Machine-learning estimates, not calculations

formula	space group	system	theory	migration barrier [eV]
SnO2 (tin dioxide)	#136	Si diffusing interstitially, rutile, neutral charge state	estimated HSE06	0.79